Crystal; Symmetry; Case; Method; Remark; Result
Sr₂GeAs₂; P2₁/c; (111̄) facet, from the bulk band edges; ML-r²SCAN+rVV10; -; ionization potential 3.45 eV
IrSn/Ga₂AsSb(001) Schottky junction; -; -; ML-r²SCAN with HSE06 band edges; this method failed a lab check; electron barrier 0.17 eV
P21/c GeS2(001) on P-3m1 La2O2Se(0001); -; -; ML-r²SCAN+rVV10 with HSE06 band edges; -; valence offset (film less substrate) -2.12 eV
germanium-antimony-selenium-sulfur glass (17 at.% Ge, 24 at.% Sb, 39 at.% Se and 20 at.% S); -; -; ML-r²SCAN+rVV10; a learned potential made the glass; Young's modulus 19.0 GPa
Ni₃₆Zn₄Al₉Ti₃; Pm3̄m; -; ML-DFT-r2SCAN; -; predicted band gap 0.00 eV
Bi₃Ti₅N; P6₃/mcm; -; ML-DFT-r2SCAN; -; plasma frequency 2.25 eV
trigonal lanthanum oxide (011̄1)/rhombohedral AgScO₂(0001) interface, lattice match 3; -; -; ML-r²SCAN+rVV10 with HSE06 band edges; -; valence offset (film less substrate) -1.35 eV
Mg2In9Ga2; P21/m; -; ML-DFT-r2SCAN; -; predicted band gap 0.00 eV
tetragonal germanium dioxide (110)/cubic hafnium oxide (111) interface; -; -; ML-r²SCAN+rVV10 with HSE06 band edges; -; valence offset (film less substrate) -0.40 eV
amorphous Al58Ca19Lu13Zr10 oxide; -; -; ML-r²SCAN with HSE06's shift; "a learned potential made the glass; this method failed a lab check"; predicted Tauc gap 5.63 eV
KFe(SO4)2·Ag2O; P21/m; -; ML-r²SCAN+U; without LO-TO splitting; top optical phonon 1230 cm⁻¹
InHf; Pm3̄m; -; ML-DFT-r2SCAN; -; predicted band gap 0.00 eV
CdMg₅O₆; C2/m; Al dopant on a Mg site; ML-r²SCAN with HSE06 band edges; further charges may be stable; transition level above valence band (0/-1) 4.59 eV
HgZnSc₆Ba₉Ge₂P₁₆; P1̄; -; ML-DFT-r2SCAN; -; electronic permittivity 9.5
Be solute in hcp Co at 400 K; -; -; ML-DFT-r2SCAN; -; free energy of segregation to grain boundaries -0.30 eV
In₀.₅Ga₀.₅As₀.₉₃₇₅Sb₀.₀₆₂₅/In₀.₈₁₂₅Al₀.₁₈₇₅As₀.₆₂₅P₀.₃₇₅ heterojunction grown on InAs(001); -; -; ML-HSE06 with spin–orbit coupling; this method failed a lab check; electron barrier from the first layer into the second 0.33 eV